Predictions of a model fitted to DFT for possibly hypothetical materials (not first-principles results)

Calculations on Si2AgIr (space group P422) with ML-r2SCAN yield a ħω_p,min of 1.60 eV.
Calculations on Ta3SN (space group Cmcm, orthorhombic) with ML-r2SCAN yield a ħω_p,min of 3.52 eV.